amorphous As50Ta31Y19 oxynitride with 30% N by an ML model of a learned potential => density 5.71 g cm⁻³
amorphous silicon yttrium oxynitride (Si0.53Y0.47O1.465N0.2) by an ML model of a learned potential => density 3.87 g cm⁻³
a-S0.39Se0.37Sb0.24 by an ML model of a learned potential => density 4.16 g cm⁻³
amorphous As93Al7 oxynitride with 37% N by an ML model of a learned potential => density 3.94 g cm⁻³
amorphous Si53Al36La11 oxide by an ML model of a learned potential => density 2.90 g cm⁻³
amorphous As38Sb6Se56 by an ML model of a learned potential => density 4.38 g cm⁻³
amorphous silicon scandium titanium oxynitride (Si0.65Sc0.24Ti0.11O1.081N0.533) by an ML model of a learned potential => density 2.97 g cm⁻³
amorphous Si28Se39S33 by an ML model of a learned potential => density 2.47 g cm⁻³
a-Si0.43Y0.42Ti0.07Al0.08O1.75 by an ML model of a learned potential => density 3.70 g cm⁻³
amorphous Ge38Sb18S44 by an ML model of a learned potential => density 4.03 g cm⁻³
amorphous Ge25Sb13Se47Si15 by an ML model of a learned potential => density 4.27 g cm⁻³
amorphous Al57Mg27Si16 oxide by an ML model of a learned potential => density 2.77 g cm⁻³
a-Te0.67Ge0.19Se0.14 by an ML model of a learned potential => density 5.18 g cm⁻³
amorphous Se59Al31La10 oxide by an ML model of a learned potential => density 3.65 g cm⁻³
a-Ti0.68Si0.32Ox by an ML model of a learned potential => density 3.43 g cm⁻³
a-Ge0.49Ta0.32Y0.19O2.06 by an ML model of a learned potential => density 5.08 g cm⁻³
amorphous Ti49Sb29Ta22 oxide by an ML model of a learned potential => density 4.95 g cm⁻³
amorphous silicon magnesium yttrium oxynitride (Si0.53Mg0.39Y0.08O1.122N0.298) by an ML model of a learned potential => density 2.98 g cm⁻³
a-Te0.66Ga0.21Se0.08Al0.05 by an ML model of a learned potential => density 5.22 g cm⁻³
a-S0.89As0.09Si0.02 by an ML model of a learned potential => density 2.15 g cm⁻³
a-Se0.47Ge0.33As0.1Si0.1 by an ML model of a learned potential => density 4.26 g cm⁻³
amorphous germanium scandium oxynitride (Ge0.92Sc0.08O1.499N0.307) by an ML model of a learned potential => density 3.62 g cm⁻³
a-Y0.44Sc0.29Si0.27O1.64 by an ML model of a learned potential => density 4.14 g cm⁻³
a-S0.63Sb0.24Ge0.13 by an ML model of a learned potential => density 3.40 g cm⁻³